Estimates from a network trained on simulations (not calculations):

Crystal & Symmetry & Theory & Free-carrier plasma energy without interband screening [eV] \\
\hline
Mg$_{15}$Ga$_4$Cu$_3$Ag$_8$ & I4/mmm & ML-DFT (r2SCAN) & 5.76 \\
Zr$_5$Al$_3$C$_2$ & Cmcm & ML-DFT (r2SCAN) & 2.93 \\